Approximate values: calculated results with some random noise added.

Estimated n-SBH change for P_Si at the a-Hf$_{0.50}$Si$_{0.50}$/Si contact (plane 5, site 1, 4 Si neighbours, sample 2) (approximate r²SCAN (VASP, unrelaxed, k points: 2, spin orbit: False)): about -0.60 eV.
For the Ru(Os) alloy at 400 K, the approximate r²SCAN segregation free energy at grain boundaries (ΔF$_{seg}$) is about -0.15 eV.
The energy required to form a vacancy that approximate r²SCAN assigns to diffusion of the $\mathrm{Cr_{Rh}}$-$\mathrm{V_{Rh}}$ complex in fcc rhodium (Fm$\bar{3}$m) is about 1.36 eV.
According to approximate r²SCAN, the acceptor ionization energy (0/1-) for a pair made of silicon incorporated on the aluminum sublattice and carbon incorporated on the oxygen sublattice (SiAl–CO) in α-alumina (R$\bar{3}$c) equals 4.02 eV.
The site energy inside Si$_{0.75}$Ge$_{0.25}$ with respect to that inside Si for Bi in place of Ge or Si at the interface of Si0.75Ge0.25 on Si(110) (1.19×10¹⁴ per cm²) (remark: the alloy is an ordered stand-in), according to approximate r²SCAN, is about -0.04 eV.
The approximate HSE result for the (2-/4-) transition level above the valence band of a pair made of strontium incorporated on the hafnium sublattice and strontium incorporated on the hafnium sublattice (SrHf–SrHf) in ferroelectric orthorhombic hafnium oxide is 1.6 eV.
We consider $\mathrm{Be_{i}}$ migration in monoclinic hafnium oxide (P2$_1$/c, +2 charge state), for which the approximate r²SCAN migration energy barrier along the [0 0 1] direction is 0.8 eV.
The entry for a pair made of an interstitial fluorine atom and a gallium-site vacancy ($\mathrm{F_{i}}$–$\mathrm{V_{Ga}}$) in wurtzite gallium nitride (P6$_3$mc) (remark: v_Ga–F_i can rearrange into a lower defect; F_i can rearrange into a lower defect) records the approximate HSE binding energy (($\mathrm{V_{Ga}}$-$\mathrm{F_{i}}$)$^{1-}$ from $\mathrm{V_{Ga}}^{0}$ + $\mathrm{F_{i}}^{1-}$, energy cost of separating the pair) as about 1.8 eV.
For a pair made of a gallium-site vacancy and sulfur incorporated on the oxygen sublattice (VGa–SO) in monoclinic gallium oxide (remark: S_O–v_Ga(+3) can rearrange into a lower defect; S_O–v_Ga can rearrange into a lower defect), approximate r²SCAN gives the (3+/0) transition level above the valence band as 1.89 eV.
Going by approximate r²SCAN+rVV10 with HSE06 band edges, the valence band offset (WSe$_2$ relative to PtTeS) for 1L-PtTeS/1L-WSe$_2$ (remark: unreliable, as it has next to no gap; this method failed a lab check: barrier for holes) should be about 1.09 eV.
System: 1L-LaOCl/1L-ZrS$_2$ (remark: this method failed a lab check: barrier for holes); functional: approximate r²SCAN+rVV10 with HSE06 band edges; valence band offset (ZrS$_2$ relative to LaOCl): 0.74 eV.
Using approximate r²SCAN+rVV10 with HSE06 band edges, we find that the conduction band offset (LaOCl relative to HgI$_2$) for 1L-LaOCl/1L-HgI$_2$ is 1.66 eV.
If approximate r²SCAN with HSE06 band edges is used for Mo3P on GaSb(110) (remark: this method failed its lab check), the resulting Φ$_{Bp}$ is -0.12 eV.
We report the approximate r²SCAN E$_m$ (3D, upper bound) for $\mathrm{Au_{i}}$ migration in monoclinic hafnium oxide (P2$_1$/c, -1 charge state) (remark: The r2SCAN search in 96 sites also met a path whose top is at only about 1.6 eV) as 3.32 eV.
This section concerns the cubic YIr$_2$(100)/orthorhombic AlGaN$_2$(100) [wurtzite (11-20)] interface (remark: this method failed a lab check: a barrier's change between two metals on one substrate), whose Φ$_{Bp}$ in approximate r²SCAN+rVV10 with HSE06 band edges is about 2.1 eV.
We report the approximate HSE (1+/0) donor level above the valence band for a pair made of an interstitial carbon atom and a substitutional tellurium dopant ($\mathrm{C_{i}}$–$\mathrm{Te_{Si}}$) in silicon-I (remark: the host may rearrange around Te_Si–C_i(+1); the host may rearrange around Te_Si–C_i(0)) as about 0.35 eV.
Method: approximate r²SCAN; property: segregation energy from bulk In$_{0.5}$Ga$_{0.5}$P; structure: Ge in place of Ga or In at the interface of In0.5Ga0.5P on GaAs(001) (1.56×10¹⁴ per cm²); value: about -0.1 eV.
